Surrogate-model predictions

{"formula": "baddeleyite (zirconia)", "case": "Co_i-As_O", "xc": "surrogate HSE06", "remark": "shallow levels aren't counted", "(+2/+1) CTL above the VBM [eV]": 2.15}
{"formula": "gallium arsenide", "case": "Ti_Ga-O_As", "xc": "surrogate HSE06", "remark": "shallow levels aren't counted", "(0/−1) CTL above the VBM [eV]": 1.1}
{"formula": "β-silicon nitride", "case": "O_i-Ta_Si", "xc": "ML-HSE06", "remark": "shallow levels aren't counted", "(−2/−3) CTL above the VBM [eV]": 5.47}
{"formula": "monoclinic hafnium oxide", "case": "Y_Hf-S_O", "xc": "ML-predicted HSE06", "remark": "shallow levels aren't counted", "(+5/+3) CTL above the VBM [eV]": 1.23}